To the reader: each result here is what a machine-learned model estimates the named functional would give, not a calculation or measurement. Some random noise has been added.

In ML-estimated r²SCAN, the interface segregation energy associated with interstitial Al at the plane of contact between Sr and Si(111) (remark: an idealized interface) is about -3.6 eV.
For the Hf_i defect sitting between the Ni4B3 film and the Si(100) surface (remark: an idealized interface), the segregation energy expected from ML-estimated r²SCAN is -3.07 eV.
The interface segregation energy (referenced to the dopant inside the semiconductor, negative if the best interface site attracts it) obtained with ML-estimated r²SCAN for an interface between BaSi6 and Si(100) containing the Cu_i defect (remark: an idealized interface) is -1.25 eV.
In the case of Ta at an interstitial site at the boundary between Si(111) and a film of Gd5Si3 (remark: an idealized interface), the dopant segregation energy (positive if the dopant prefers the semiconductor interior to every interface site) from ML-estimated r²SCAN is -2.5 eV.
The predicted interfacial segregation energy for the Mn_i defect at the interface of Sc3Si5 (AlB2 type with ordered vacancies) on Si(100) (remark: an idealized interface), using ML-estimated r²SCAN, is -1.9 eV.
The ML-estimated r²SCAN prediction for the segregation energy (best interface site versus semiconductor bulk, negative values favour pile-up) of the NbN/Si(100) heterointerface hosting Zn on the Si sublattice (remark: an idealized interface) is -1.68 eV.
ML-estimated r²SCAN puts the interface segregation energy (lowest-energy interface site minus semiconductor bulk site) for the Be_Si substitutional defect at the interface that SiGe(100) forms with Y (remark: an idealized interface) at -1.2 eV.
For a substitutional Be atom at the plane of contact between Co and SiGe(110) (remark: an idealized interface), we find the ML-estimated r²SCAN interfacial dopant segregation energy to be -1.2 eV.
In the ML-estimated r²SCAN description of substitutional C on the Ge site at the Ge(100) face beneath a layer of amorphous Ho0.7Si0.3O1.41N0.16 (remark: an idealized interface; a learned potential made the glass), the interface segregation energy is -0.9 eV.
For interstitial Co at the boundary between Si(111) and a film of ReSi (remark: an idealized interface), we find the ML-estimated r²SCAN segregation energy per atom (most stable interface position minus a position inside the semiconductor) to be -2.02 eV.
The ML-estimated r²SCAN number for the interface segregation energy of the Al interstitial at an interface site in the TaB2 (AlB2 type)/SiGe(110) stack (remark: an idealized interface) is -2.30 eV.
At the ML-estimated r²SCAN level, the interfacial segregation energy (energy at the preferred interface site, taking the semiconductor interior as zero) for one N atom in place of a host Si atom at the interface between Pd and Si(110) (remark: an idealized interface) is -3.18 eV.
The dopant segregation energy (positive if the dopant prefers the semiconductor interior to every interface site) for interstitial Zn at the interface that Si(111) forms with Ni3Ge (Cu3Au type) (remark: an idealized interface), according to ML-estimated r²SCAN, is -1.8 eV.
Within ML-estimated r²SCAN, the interface segregation energy for Te on the Si sublattice at the Si(100) face beneath a layer of CuAl2 (relaxed from COD 9012196) (remark: an idealized interface) comes to about -2.1 eV.
The ML-estimated r²SCAN number for the segregation energy of the TiCu/Si(100) interface with the Bi-on-Si substitution (remark: an idealized interface) is -0.8 eV.
